Surrogate-model predictions

At the estimated r2SCAN+rVV10 level, Os(0001) deposited on AlTaO$_{4}$(010) (remark: this method failed a lab check: work of separation) shows a work of separation of 1.51 J/m².
At the estimated r2SCAN+rVV10 level, P4/mmm CuAu(110) on P63/mmc ZrNi3(10-10) shows a work of separation of 3.48 J/m².
According to estimated r2SCAN+rVV10, Au(100) deposited on SrHg(110) has a work of separation of 2.29 J/m².
At the estimated r2SCAN+rVV10 level, P4/mcc NbTe4(100) on Pm-3m PrHg(110) shows a work of separation of 1.49 J/m².
According to estimated r2SCAN+rVV10, Pt(110) deposited on Ru$_{2}$B$_{3}$(10-10) has a work of separation of 4.49 J/m².
According to estimated r2SCAN+rVV10, HfRu(111) deposited on BaAgP(11-20) (remark: this method failed a lab check: work of separation) has a work of separation of 2.54 J/m².
According to estimated r2SCAN+rVV10, Nb$_{3}$Au(110) deposited on Ag(100) has a work of separation of 2.95 J/m².
According to estimated r2SCAN+rVV10, monoclinic MoO$_{2}$(10-1) deposited on LiTl(110) has a work of separation of 1.53 J/m².